Predictions of a model fitted to DFT:

Rh4Zn2SnSi in #123
functional: ML-r2SCAN meta-GGA
volume-normalized absorption cross section of a small nanosphere in water (700–1350 nm): 7.19 μm²/μm³